Crystal & Space group & Case & Method & Remark & Result \\
\hline
tetragonal lutetium phosphate (100) on an orthorhombic HfGeTe$_4$(010) substrate & - & - & ML-r²SCAN+rVV10 with HSE06 band edges & - & valence band lineup (LuPO$_4$ measured from HfGeTe$_4$) -3.99 eV \\
SnSi2O6 & C2/c & interstitial H & an ML model of the study of a defect (r²SCAN, against HSE06's band edges) & further charges may be stable & mid-gap defect formation energy in the most favourable chemical-potential limit 0.23 eV \\
cubic lead indium nitride PbIn$_{26}$N$_{27}$ & F$\bar{4}$3m, cubic & (331) surface & ML-r2SCAN meta-GGA & - & surface energy γ 1.57 J/m^2 \\
Cu4Si4As4SeS3 & R3m & interstitial H & an ML model of the study of a defect (r²SCAN, against HSE06's band edges) & further charges may be stable & mid-gap defect formation energy in the most favourable chemical-potential limit 1.60 eV \\